| Compound | Space group | Method | Result |
|---|---|---|---|
| rhombohedral CaCuWGe (calcium copper tungsten germanide) | R3m, rhombohedral | ML-DFT (r2SCAN) | ωp 3.6 eV |
| orthorhombic HfTa9SiB2 | Pmmn, orthorhombic | ML-r2SCAN, from the Fermi surface | average Drude plasma frequency 3.1 eV |
| orthorhombic KPt2In5 intermetallic | Immm, orthorhombic | ML-DFT (r2SCAN) | ωp 4.6 eV |
| Ca8Tl3FeN5 | Amm2 | ML-DFT (r2SCAN) | ωp 2.1 eV |
| La6Mg5Sb | Cmmm | ML-DFT (r2SCAN) | ωp 2.1 eV |
| monoclinic MnCo3Ge8Te12 | P21/m, monoclinic | ML-r2SCAN+rVV10 | ωp 1.6 eV |
| monoclinic Nb6SiBi6Au4 | C2/m, monoclinic | ML-DFT (r2SCAN) | ωp 2.4 eV |
| orthorhombic Y3Ni2Ru2Zn4 intermetallic | Immm, orthorhombic | ML-DFT (r2SCAN) | ωp 3.2 eV |
| monoclinic Ba7Ag4Au intermetallic | Cm, monoclinic | ML-DFT (r2SCAN) | ωp 1.9 eV |
| orthorhombic BaPd2Zn3 intermetallic | Cmcm, orthorhombic | ML-DFT (r2SCAN) | ωp 3.6 eV |
| orthorhombic C2CoMo2 | Immm, orthorhombic | ML-DFT (r2SCAN) | ωp 4.2 eV |
| trigonal RbZn3AgSb3 (rubidium zinc silver antimonide) | P-3m1, trigonal | ML-DFT (r2SCAN) | ωp 3.1 eV |
| tetragonal InSrMg intermetallic | P4/nmm, tetragonal | ML-DFT (r2SCAN) | ωp 3.9 eV |
| SrNb6SiSb3Ir16 | P4/mmm | ML-DFT (r2SCAN) | ωp 3.4 eV |
| orthorhombic Ti6CuAl5 intermetallic | Cmmm, orthorhombic | ML-DFT (r2SCAN) | ωp 3.1 eV |
| tetragonal BaMgIrSi (barium magnesium iridium silicide) | P4/nmm, tetragonal | ML-DFT (r2SCAN) | ωp 3.8 eV |
| trigonal Hf3Fe2Rh intermetallic | P-3m1, trigonal | ML-DFT (r2SCAN) | ωp 3.9 eV |
| orthorhombic MnSc6Se4 (manganese scandium selenide) | Cmcm, orthorhombic | ML-DFT (r2SCAN) | ωp 1.9 eV |
| FeCo2Pt3Rh6 | P4/mmm | ML-DFT (r2SCAN) | ωp 5.5 eV |
| hexagonal Fe2Ni7 intermetallic | P-62m, hexagonal | ML-DFT (r2SCAN) | ωp 5.8 eV |
| orthorhombic Ca2NiTeN2 | Pmmm, orthorhombic | ML-DFT (r2SCAN) | ωp 3.3 eV |
| tetragonal NpPd8 intermetallic | I4/mmm, tetragonal | ML-DFT (r2SCAN) | ωp 3.9 eV |
| orthorhombic Sr2ZnAu intermetallic | Pnma, orthorhombic | ML-DFT (r2SCAN) | ωp 2.7 eV |
| rhombohedral HfZr3Mo8 intermetallic | R3m, rhombohedral | ML-DFT (r2SCAN) | ωp 5.0 eV |